Estimates, from a fitted model

One useful number: RbTl has an ML-estimated formation enthalpy of -0.10 eV per atom.

One useful number: CH6OGaBr3 has an ML-estimated electron affinity EA of 3.19 eV.

One useful number: KNbGeO5 has an ML-estimated ion-clamped dielectric constant of 3.8.

One useful number: Tb2Nb2C3 has an ML-estimated highest zone-centre phonon frequency of 690 cm-1.